Properties predicted by machine learning for known or invented materials.

Q: What does ML-r2SCAN+rVV10 give for the Al2O3 (11−20) (corundum type)–Sr (111) interface (remark: this method failed a lab check)?
A: The ideal work of separation is 1.27 J/m2.

Task: estimate the ML-r2SCAN+rVV10 result for Re (0001)/HfSe2 monolayer.
Answer: work of separation without relaxation 1.24 J/m2

Task: estimate the ML-r2SCAN+rVV10 with HSE06 band edges result for a ThNi2 (10-11) [P6/mmm] contact to K2UO4 (001) [I4/mmm] (remark: this method failed a lab check).
Answer: n-type barrier height 0.57 eV

Task: estimate the ML-hybrid DFT (HSE06) result for LiDyW2O8 (Cmcm) (remark: without LO-TO splitting).
Answer: highest Γ-point phonon frequency 974 1/cm

Task: estimate the ML-DFT (r2SCAN) result for Cs2SeO3 (cesium selenite) (P-3m1).
Answer: formation energy -1.56 eV/atom

Task: estimate the ML-RPBE result for a EuIrSi3(213) slab (I4mm).
Answer: E_ads of CH3 (RPBE) 0.48 eV

Q: What does ML-r2SCAN+rVV10 give for a KErP4O12(100) slab (P2_1) (remark: 4f levels left out)?
A: The ionization energy is 7.50 eV.

Q: What does ML-r2SCAN+rVV10 with HSE06 band edges give for selenium-site fluorine in Ca2As2Se5 (P2_1/c) (in the growth that favours it most) (remark: further charges may be stable)?
A: The formation energy ΔE_f with the Fermi level at the center of the bandgap is 1.26 eV.

Task: estimate the ML-DFT (r2SCAN) result for Rh3Te2 (Cmcm) (remark: without LO-TO splitting).
Answer: highest Γ-point phonon frequency 210 1/cm

Q: What does ML-DFT (PBEsol) give for Lu4ZrN5 (I4/m)?
A: The predicted band gap E_g is 0.00 eV.

Q: What does ML-r2SCAN+U, with HSE06's ε∞ give for Mo2Gd2Cu2MnO10 (P2_1/c)?
A: The low-frequency dielectric constant is 23.7.

Q: What does ML-DFT (r2SCAN) give for La2Cu3Pd8Rh2 (R3)?
A: The plasma frequency ω_p is 2.51 eV.